Estimated by a model fitted to DFT

P21/c LaVO4(010) on P-3m1 CaMg2N2(10-11) was studied in surrogate r²SCAN+rVV10, where its ideal work of separation (W_sep) equals 1.03 J/m².